Predictions of a model fitted to DFT for known or invented materials (not simulated directly)

[ML-r2SCAN+rVV10 with HSE06 band edges] Si(100) deposited on LiC(101): valence offset (film less substrate) = 3.24 eV
[ML-r2SCAN+rVV10 with HSE06 band edges] LiO(11-20) deposited on MgO(100): valence offset (film less substrate) = 0.08 eV
[ML-r2SCAN+rVV10 with HSE06 band edges] Pm-3m BaZrO3(100) on P-4m2 AlInP2(112) [zincblende (110)]: valence offset (film less substrate) = -1.98 eV
[ML-r2SCAN+rVV10 with HSE06 band edges] BaSnO3(110) deposited on SnO2(100), lattice match 2: valence offset (film less substrate) = 0.19 eV
[ML-r2SCAN+rVV10 with HSE06 band edges] RbCl(100) deposited on AgAlS2(110): valence offset (film less substrate) = -1.75 eV
[ML-r2SCAN+rVV10 with HSE06 band edges] SrN2O6(110) deposited on CaCrO4(100): valence offset (film less substrate) = -0.59 eV
[ML-r2SCAN+rVV10 with HSE06 band edges] SiO2(001) (P41212) deposited on SrCO3(101): valence offset (film less substrate) = -1.08 eV
[ML-r2SCAN+rVV10 with HSE06 band edges] ZnO(10-10) deposited on cubic SrZrO3(110): valence offset (film less substrate) = 0.32 eV
[ML-r2SCAN+rVV10 with HSE06 band edges] NiF2(100) deposited on Na2Te(110): valence offset (film less substrate) = -2.49 eV
[ML-r2SCAN+rVV10 with HSE06 band edges] rhombohedral Al2O3(0001) deposited on Rb2PtS2(001): valence offset (film less substrate) = -2.55 eV
[ML-r2SCAN+rVV10 with HSE06 band edges] Fm-3m Na2Se(110) on C2/c BiVO4(11-1): valence offset (film less substrate) = 1.29 eV
[ML-r2SCAN+rVV10 with HSE06 band edges] P63/mmc YSF(0001) on P63/m Ba4Ta2O9(0001): valence offset (film less substrate) = -0.50 eV
[ML-r2SCAN+rVV10 with HSE06 band edges] P-3m1 La2O2S(0001) on F-43m GaP(111)B, fit 2: valence offset (film less substrate) = -1.36 eV
[ML-r2SCAN+rVV10 with HSE06 band edges] AlP(110) deposited on BeSe(110): valence offset (film less substrate) = 0.12 eV
[ML-r2SCAN+rVV10 with HSE06 band edges] AgGaS2(101) deposited on AgBr(100): valence offset (film less substrate) = -0.16 eV
[ML-r2SCAN+rVV10 with HSE06 band edges] SrMg2N2(0001) deposited on trigonal SiO2(10-10): valence offset (film less substrate) = 3.31 eV